Learned estimates of DFT results for real and hypothetical materials (not first-principles results):

Within ML-RPBE, the (101) surface plane of AlCoMg (space group Pnma) is found to have a RPBE-calculated nitrogen adsorption energy ΔE_N* of -0.69 eV.
Within ML-r2SCAN+rVV10 with HSE06 band edges, HfS$_3$(001) on top of RuP$_2$(010) is found to have a valence band offset of HfS$_3$ with respect to RuP$_2$ of -0.36 eV.
Within ML-r2SCAN with HSE06 band edges, LaZn/ZnO(10$\bar{1}$0) (remark: this method failed a lab check) is found to have an n-type SBH of -0.33 eV.
Zn0.875Cd0.125Se/Zn0.8125Mg0.1875Se on Zn0.875Cd0.125Se(001) was studied in ML-HSE06 + SOC (remark: this method failed a lab check), where its conduction band offset of Zn$_{0.8125}$Mg$_{0.1875}$Se with respect to Zn$_{0.875}$Cd$_{0.125}$Se equals 0.16 eV.
monolayer PtTe2 on ZrSiSe was studied in ML-r2SCAN+rVV10 with HSE06 band edges (remark: this method failed a lab check), where its n-type SBH equals 0.92 eV.
Within ML-r2SCAN, Be$_2$GaN$_4$P (space group I$\bar{4}$) is found to have an ε$_∞$ (r2SCAN) of 4.58.
Within ML-r2SCAN+U, Al$_4$Cu$_3$O$_{12}$Sm (space group Im$\bar{3}$) (remark: without LO-TO splitting) is found to have an ω$_{max}$(Γ) of 722 cm⁻¹.
Al$_2$Ni$_5$Zn (space group I4/mmm) was studied in ML-r2SCAN, where its elastic shear modulus equals 82 GPa.
ordered Sr$_{1.2}$Ca$_{1.8}$Sb (space group P$\bar{6}$) was studied in ML-PBEsol, where its bulk modulus K equals 27.1 GPa.
Ag$_2$GeRh$_{14}$Sb$_7$Sn$_8$ (space group P4mm) was studied in ML-r2SCAN, where its ρ(300 K) equals 30.5 micro-ohm cm.
Within ML-r2SCAN+rVV10, glassy SnMgInO$_x$ (Sn:Mg:In = 72:18:10) (remark: a learned potential made the glass) is found to have an elastic modulus (E) of 128 GPa.
Within ML-r2SCAN and r2SCAN+rVV10, Ba$_7$Ga$_2$GeS$_{20}$Th$_2$ (space group P1) is found to have a total (electronic + ionic) dielectric constant of 13.4.
The (001) surface plane of Ag$_2$SbTe$_2$ (space group P$\bar{1}$) was studied in ML-r2SCAN+rVV10, where its work function φ equals 4.83 eV.
ErIrNd (space group Cmcm) was studied in ML-r2SCAN, where its E$_{form}$ equals -0.73 eV per atom.
amorphous As48Al32Y20 oxynitride with 15% N was studied in ML-r2SCAN (remark: a learned potential made the glass), where its per-atom formation energy equals -2.47 eV per atom.
Within ML-r2SCAN+rVV10, Zn3AsBr2Cl (space group Pm) is found to have an estimated energy gap of 1.70 eV.